To the reader: each result here is what a machine-learned model estimates the named functional would give, not a calculation or measurement. Some random noise has been added.

The neutral-pair binding energy (positive when the pair is more stable than its separate neutral parts) for a single Ni adatom trapped at an empty Se lattice site in monolayer WSe2, according to surrogate HSE06, is about 2.7 eV.
In this work, the binding energy Eb (neutral pair from neutral constituents, energy released on pairing) for the C–O complex (C_O–O_i) in beta-Ga2O3 at the surrogate HSE06 level is 3.0 eV.
In the case of the Mo–Nb complex (Mo_i–Nb_i) in anatase (titania), the binding energy E_b (neutral defects, isolated defects minus complex) from surrogate HSE06 is 0.1 eV.
For a nearest-neighbor Na(i)–Al(i) pair in B1 MgO, surrogate HSE06 gives the pair binding energy (neutral pair from neutral constituents, > 0 is attractive) as 1.1 eV.
The surrogate HSE06 functional places the binding energy of the complex for neutral pair from neutral constituents (positive means attraction) for a pair made of a beryllium substitutional on silicon and the fluorine interstitial (Be_Si–F_i) in zircon (ZrSiO4) at 2.4 eV.
When a defect pair in monolayer MoTe2 with the V_Te defect next to the Sb-on-Mo substitution is treated with surrogate HSE06, the binding energy (drop in energy from two distant neutral defects to one neutral pair) is 2.2 eV.
Surrogate HSE06 pairing energy for neutral defects (isolated defects minus complex) for the complex formed by a Sb substitutional on O and a H substitutional on O (SbO–HO) in Si2N2O (Cmc21, orthorhombic): 0.4 eV.
Result for interstitial F next to interstitial Nb in MgO (Fm-3m), surrogate HSE06 level, binding energy of the complex (positive = bound) for neutral pair from neutral constituents: 6.18 eV.
When Au on W's site next to Ca on W's site in 2H-WS2 (P63/mmc) is treated with surrogate HSE06, the association energy for neutral defects (energy released on pairing) is 0.6 eV.
Surrogate HSE06 puts the Eb (positive = bound) for neutral defects for a Bi atom occupying an As lattice site neighboring a vacancy on the As sublattice in CuAu-I ordered In₀.₅Ga₀.₅As (P4̄m2, no. 115, ordered arrangement of the alloy atoms) at about 0.4 eV.
The surrogate HSE06 binding energy E_b (positive if bound) for neutral defects for a nitrogen interstitial adjacent to an antimony atom occupying a tungsten lattice site (N_i–Sb_W) in 2H-tungsten disulphide (#194) is 0.9 eV.
Note on interstitial B next to interstitial Zr in ceria (CeO2) (Fm-3m): association energy for neutral defects (positive = bound) with surrogate HSE06 is 0.46 eV.
In surrogate HSE06, the association energy (neutral defects, > 0 is attractive) associated with a substitutional Cu impurity at the W site next to an interstitial vanadium atom in 2H-WSe$_{2}$ is 3.9 eV.
Going by surrogate HSE06, the pair binding energy (neutral pair from neutral constituents, energy released on pairing) for silicon-site tantalum next to hafnium-site antimony in hafnon (hafnium silicate) should be 1.1 eV.
Next is a selenium–oxygen defect pair (Se(O)–Oᵢ) in sinoite (Si₂N₂O), where surrogate HSE06 puts the binding energy for neutral defects (energy released on pairing) at -0.1 eV.
